Surrogate-model predictions

{"formula": "Pb (111) on LiF (110) (rock salt structure)", "xc": "estimated r2SCAN+rVV10", "remark": "this method failed a lab check: a work of adhesion's change between two substrates", "interfacial cleavage energy [J m-2]": 0.31}